Compound, Space group, System, Functional, Remark, Result
two-layer CuGeSb₂S₆ slab, -, -, ML-r²SCAN+rVV10, this method failed a lab check, work of separation W_sep 0.32 J/m^2
hexagonal ZnO, P6₃mc, substitutional nitrogen impurity at the oxygen site, ML-r²SCAN with HSE06 band edges, further charges may be stable, transition level ε(+1/0) measured from the VBM 0.6 eV
N-ended Ti₃AlN (001) covered by CoAl (110), -, -, ML-r²SCAN+rVV10, this method failed a lab check, W_sep 3.1 J/m^2
interface between Co₃Cu and a-HfO₂, -, -, ML-r²SCAN, a learned potential made the glass, work of separation W_sep without relaxation 1.7 J/m^2
Se-doped Pd at 650 K, -, -, ML-r²SCAN, -, grain-boundary segregation free energy ΔG_seg -0.7 eV
NH4(HF)4F, I41/a, -, ML-r²SCAN+rVV10, -, estimated band gap Eg 7.7 eV
tetragonal BaPt₃Si, P4mm, -, ML-r²SCAN, -, bulk resistivity at room temperature 12 μΩ-cm
orthorhombic YMgZn₅, Pnma, -, ML-r²SCAN, -, plasma energy 3.6 eV